Machine-learning estimates, not calculations

Crystal	Symmetry	System	Method	Remark	Result
monoclinic HfO<sub>2</sub>	-	iron–vacancy defect pair (Fe<sub>i</sub>–V<sub>O</sub>)	surrogate HSE06	-	binding energy (positive if they attract) (v_O(0) + Fe_i(0) → v_O–Fe_i(0)) 1 eV
sapphire (Al<sub>2</sub>O<sub>3</sub>)	-	nitrogen–lithium defect pair (N<sub>O</sub>–Li<sub>Al</sub>)	ML-HSE06	-	binding energy (positive if they attract) (Li_Al(-2) + N_O(0) → Li_Al–N_O(-2)) 0.11 eV
4H-SiC	P63mc	Mg on Si's site next to interstitial F	ML-HSE06	shallow levels aren't counted	transition level above valence band (0/-1) 1 eV
GaN	-	complex formed by interstitial vanadium and rhenium substituting for gallium	ML-estimated HSE06	shallow levels aren't counted	transition level below conduction band (+6/+5) 3.2 eV